Estimates, from a fitted model

Columns: ML-estimated unit-cell parameter a [Å]; ML-estimated formation energy [eV/atom]; ML-estimated shear modulus [GPa]; ML-estimated volume per atom [Å³]
LuZn₂Ge₂ (No. 164) is 4.16 -0.41 37.6 18.52
NaCa2LaTi4O12 (I4/mcm) is 5.93 -3.37 94 11.58
KO₆Ta₂ (No. 227) is 10.3 -2.98 86 14.06
LaMgPt (No. 189) is 7.5 -0.88 25.9 23.3
Cr3CoGaS7 (P63) is 9.1 -0.86 42.7 17.42
CaNiAs (P63/mmc) is 3.97 -0.87 37.7 19.54
Cu₂YSbO₆ (No. 225) is 7.6 -1.94 64 11.82
La₄Mn₂O₁₁ (No. 86) is 6.8 -2.99 48.1 13.93